Approximate values from a learned model for known or invented materials

formula	space group	theory	surface energy [J/m2]
Li₄Ti₁₁O₂₄(0 0 1) surface	P1	ML-DFT (r2SCAN)	0.80
Hf₂₁Te₂Se(1 0 0) surface	Pnnm	ML-DFT (r2SCAN)	1.50
YRh₃(0001) surface	P6₃/mmc	ML-DFT (r2SCAN)	1.95
Th₆In₂O(1 0 0) surface	Fm3̄m	ML-DFT (r2SCAN)	1.06